## YMg(CN2)N (#160)
ML-r2SCAN results
shear modulus of elasticity: 30.9 GPa

## NiAlO(AsO4) (P-1)
ML-r2SCAN+U results
electron effective mass: 0.45 m0